Task: estimate the ML-r2SCAN result for Va_N× in CsCa₃VN₄ (C2/m) (N-rich).
Answer: formation enthalpy 3.4 eV

Task: estimate the ML-r2SCAN result for a neutral Si vacancy in Y2ScCu4Si4 (Immm) (Si-rich).
Answer: formation enthalpy 2.6 eV

Q: What does ML-r2SCAN+rVV10 give for a neutral Ge vacancy in Ni3GeS5 (P3m1) (Ge-rich)?
A: The formation enthalpy is 1.5 eV.

Task: estimate the ML-r2SCAN result for Va_S× in ordered Cu₃Zn₁.₅Mg₀.₅GeS₆ (I-42m) (S-rich).
Answer: formation enthalpy 2.3 eV

Task: estimate the ML-r2SCAN result for Va_Tb× in TbInSiO₅ (Imma) (Tb-rich).
Answer: formation enthalpy 14.7 eV

Q: What does ML-r2SCAN+rVV10 give for Va_Se× in Li₅InSe₄ (P2₁/m) (Se-rich)?
A: The formation enthalpy is 2.3 eV.

Q: What does ML-r2SCAN give for Va_C× in Sc₃NiC₄ (Immm) (C-rich)?
A: The formation enthalpy is 1.6 eV.

Q: What does ML-r2SCAN give for Va_Au× in Cu₂Au₆Sn (C2/m) (Au-rich)?
A: The formation enthalpy is 0.3 eV.

Q: What does ML-r2SCAN+rVV10 give for Va_Cr× in PdCr₂Te₄ (Fd-3m) (Cr-rich)?
A: The formation enthalpy is 2.5 eV.

Task: estimate the ML-r2SCAN result for a neutral Te vacancy in AgAsTeO6 (P-31c) (Te-rich).
Answer: formation enthalpy 7.3 eV

Q: What does ML-r2SCAN give for Va_Y× in Y₂Pb₂O₇ (Fd-3m) (Y-rich)?
A: The formation enthalpy is 13.5 eV.

Q: What does ML-r2SCAN+U give for Va_O× in Li₂Be₅Si₅O₁₆ (P1) (O-rich)?
A: The formation enthalpy is 6.1 eV.

Task: estimate the ML-r2SCAN result for Va_N× in Sc₁₃Mo₃N₁₆ (P3m1) (N-rich).
Answer: formation enthalpy 1.7 eV

Task: estimate the ML-r2SCAN+rVV10 result for Va_Be× in Sc₂Be₂As₂S₃ (P4₂/nmc) (Be-rich).
Answer: formation enthalpy 1.4 eV

Task: estimate the ML-r2SCAN+rVV10 result for a neutral Te vacancy in Y2Te3 (R-3) (Te-rich).
Answer: formation enthalpy 4.1 eV

Task: estimate the ML-r2SCAN result for Va_Cs× in CsAu₂Cd₃ (P6/mmm) (Cs-rich).
Answer: formation enthalpy 1.6 eV

Q: What does ML-r2SCAN give for Va_Mg× in Mg₃HfAu₄ (P4/mmm) (Mg-rich)?
A: The formation enthalpy is 1.4 eV.

Q: What does ML-r2SCAN+rVV10 give for Va_K× in K₄La₃InTe₈ (R-3m) (K-rich)?
A: The formation enthalpy is 3.3 eV.

Q: What does ML-r2SCAN+rVV10 give for Va_S× in RbSeS₂ (P1) (S-rich)?
A: The formation enthalpy is 0.4 eV.

Q: What does ML-r2SCAN+rVV10 give for Va_O× in C₁₄H₁₃N₅OZn (P-1) (O-rich)?
A: The formation enthalpy is 3.4 eV.

Task: estimate the ML-r2SCAN+rVV10 result for Va_Ba× in K₁₂RbBa₇As₉ (P6₃/mmc) (Ba-rich).
Answer: formation enthalpy 2.9 eV

Q: What does ML-r2SCAN give for a neutral B vacancy in NbMoFe2B4 (P21/m) (B-rich)?
A: The formation enthalpy is 1.3 eV.

Q: What does ML-r2SCAN give for Va_Sr× in Sr₇Nb₂RuO₁₄ (P1) (Sr-rich)?
A: The formation enthalpy is 4.7 eV.

Q: What does ML-r2SCAN give for a neutral N vacancy in Y3SnN (Cmcm) (N-rich)?
A: The formation enthalpy is 4.4 eV.

Q: What does ML-r2SCAN give for Va_W× in Sc₂WO₆ (P2₁2₁2₁) (W-rich)?
A: The formation enthalpy is 15.2 eV.

Task: estimate the ML-r2SCAN result for Va_O× in RuFeIrO₆ (Cmc2₁) (O-rich).
Answer: formation enthalpy 2.9 eV

Task: estimate the ML-r2SCAN+U result for Va_Te× in SrMo₂TeO₉ (P2₁) (Te-rich).
Answer: formation enthalpy 6.3 eV

Q: What does ML-r2SCAN give for Va_Mn× in gamma-MnSe (Mn-rich)?
A: The formation enthalpy is 3.7 eV.

Task: estimate the ML-r2SCAN+rVV10 result for a neutral Sn vacancy in Sn (R-3m) (Sn-rich).
Answer: formation enthalpy 1.3 eV

Task: estimate the ML-r2SCAN result for Va_B× in Cu₅B₂P (I4/mcm) (B-rich).
Answer: formation enthalpy 0.2 eV

Task: estimate the ML-r2SCAN result for Va_O× in K₂Cu₆AsRh₃O₂₀ (C2/m) (O-rich).
Answer: formation enthalpy 0.2 eV

Task: estimate the ML-r2SCAN result for Va_Fe× in Mg₂FeGe₂ (C2/m) (Fe-rich).
Answer: formation enthalpy 0.6 eV